# ML estimates for real and hypothetical materials

We ran ML-r2SCAN with HSE06's shift on a-B21.9Si11.6Al9.4O30.8N26.3 (remark: a learned potential made the glass; this method failed a lab check) and found that its estimated Tauc bandgap Eg is 5.04 eV. We ran ML-r2SCAN with HSE06's shift on a-Hf25W6.2O68.8 (remark: a learned potential made the glass; this method failed a lab check) and found that its estimated Tauc bandgap Eg is 4.17 eV. We ran ML-r2SCAN with HSE06's shift on amorphous Sn76Hf13Ge11 oxide (remark: a learned potential made the glass; this method failed a lab check) and found that its estimated Tauc bandgap Eg is 2.66 eV. We ran ML-r2SCAN with HSE06's shift on a-Hf33.2Y5.9O32.3N28.6 (remark: a learned potential made the glass; this method failed a lab check) and found that its estimated Tauc bandgap Eg is 3.27 eV. We ran ML-r2SCAN with HSE06's shift on a-Ti22Nb5.6Zr3Ga2.3O67.2 (remark: a learned potential made the glass; this method failed a lab check) and found that its estimated Tauc bandgap Eg is 4.08 eV. When Al–Zr–Se–S glass (27 at.% Al, 19 at.% Zr, 30 at.% Se and 24 at.% S) is calculated with ML-r2SCAN with HSE06's shift (remark: a learned potential made the glass; this method failed a lab check), the estimated Tauc bandgap Eg is 2.35 eV. We ran ML-r2SCAN with HSE06's shift on amorphous Hf56Zr44 oxynitride with 50% N (remark: a learned potential made the glass; this method failed a lab check) and found that its estimated Tauc bandgap Eg is 3.07 eV. When a-Hf20.6Zr6.8Ti3.4B3O66.2 is calculated with ML-r2SCAN with HSE06's shift (remark: a learned potential made the glass; this method failed a lab check), the estimated Tauc bandgap Eg is 4.43 eV. When a-Al22.1W9B3.5O65.4 is calculated with ML-r2SCAN with HSE06's shift (remark: a learned potential made the glass; this method failed a lab check), the estimated Tauc bandgap Eg is 4.36 eV. When a-Al16.3Ca14.6Si13.3O36.3N19.5 is calculated with ML-r2SCAN with HSE06's shift (remark: a learned potential made the glass; this method failed a lab check), the estimated Tauc bandgap Eg is 4.78 eV. We ran ML-r2SCAN with HSE06's shift on a-GeAsTeS (atomic ratio Ge:As:Te:S = 34:12:16:38) (remark: a learned potential made the glass; this method failed a lab check) and found that its estimated Tauc bandgap Eg is 1.03 eV. When amorphous Ge20Si21In38Te21 is calculated with ML-r2SCAN with HSE06's shift (remark: a learned potential made the glass; this method failed a lab check), the estimated Tauc bandgap Eg is 0.37 eV.